These notes report only estimates from a machine-learned model of what the named methods would give, not calculations or measurements. Some random noise has been added.

In estimated HSE06, the neutral complex binding energy associated with the O-on-Si substitution adjacent to a single F atom replacing Ge in SiGe is about 2.4 eV.
For the pair binding energy (energy of the isolated neutral defects minus that of the neutral pair) for one Fe atom in an interstitial position immediately neighbouring interstitial Li in GaSb (F-43m), the estimated HSE06 value is about 0.9 eV.
With exchange and correlation described by estimated r2SCAN, the interface segregation energy (referenced to the dopant inside the semiconductor, negative if the best interface site attracts it) for the Sc interstitial at the boundary between SiGe(110) and a film of TiNi (relaxed from COD 9010010) (remark: an idealized interface) is about -3.52 eV.
Estimated HSE06 predicts the defect-pair binding energy (all species neutral, positive for attraction) for the first-neighbour pair formed by the Ni_i defect and one Au atom in an interstitial position in bixbyite In2O3 to be about 0.8 eV.
Note that the estimated HSE06 incremental binding energy (separate cluster and interstitial minus the combined complex, all neutral) for an interstitial Cu atom trapped by the vacancy-dopant cluster AlV in silicon is about 2.8 eV.
This section concerns a vacancy whose nearest neighbours include two Be in Si with a single Ru interstitial attached, whose interstitial binding energy (relative to the existing neutral cluster and a distant neutral interstitial, positive if bound) in estimated HSE06 is 2.7 eV.
The entry for ζ-Fe2N-type W2C(111) covered first with Zr at a dose of 6.1e14 cm^-2 and then with RuAl(110) (remark: not checked against measurements) records the estimated r2SCAN relaxed adhesion energy (work per area to split the interface, minimized over which surface keeps the impurity) as 3.11 J/m2.
For the interface between RuAl(110) and Re-ended ReB2(0001) (rhenium diboride structure) containing 2.9 atoms/nm² of O (remark: not checked against measurements), estimated r2SCAN gives the relaxed separation energy per unit area as 3.53 J/m².
The total vacancy-dopant binding energy obtained with estimated HSE06 for a monovacancy with one Si and two Te substituted in its first shell in Ge (Fd-3m) (remark: all defects neutral) is about 4.4 eV.
Based on estimated HSE06, the interstitial detachment energy (cost of moving the added interstitial far from the cluster, all species neutral) for Ge containing an interstitial Co atom attached to the InV complex is estimated at 3.14 eV.
The short answer is that the estimated r2SCAN interfacial dopant segregation energy for the Li_i defect sitting between the Al film and the Si(001) surface (remark: an idealized interface) is -0.8 eV.
For reference, the estimated HSE06 pair stabilization energy (energy saved by combining two neutral defects into a neutral complex) for a pair of adjacent defects in bulk 2H-WS2 comprising one Ti atom in place of a host W atom and interstitial Mo is about 3.7 eV.
Based on estimated HSE06, the interstitial binding energy (relative to the existing neutral cluster and a distant neutral interstitial, positive if bound) for an extra Ag atom between lattice sites bound to the B2V cluster in Ge (Fd-3m) is estimated at 4.0 eV.
Evaluating the neutral complex binding energy for the Nb-on-Be substitution in the first coordination shell of Zn substituting for Be in wurtzite BeO with estimated HSE06 gives 1.3 eV.
Property: relaxed interfacial work of separation; system: the Ni(001)/baddeleyite-type HfO2(001) interface after the addition of B at 9.5 atoms per nm² (remark: this method failed a lab check: a work of adhesion's change between two substrates); estimated r2SCAN+rVV10 value: 1.94 J/m².
The table lists the estimated HSE06 binding energy (separated minus paired, all defects neutral) for Pd at a site normally held by Si in the first coordination shell of the S-on-O substitution in zircon, ZrSiO4 as 2.1 eV.
Our estimated HSE06 estimate of the pair dissociation energy (energy needed to split the neutral pair into isolated neutral defects) for bulk 2H-WS2 containing Sb at a site normally held by S and the Ni_W substitutional defect as nearest neighbours is 0.7 eV.
The value we adopt for the estimated HSE06 pair binding energy (neutral charge states, negative if unbound) of one Cu atom in place of a host Mo atom next to Br on the S sublattice in monolayer MoS2 is about 2.6 eV.
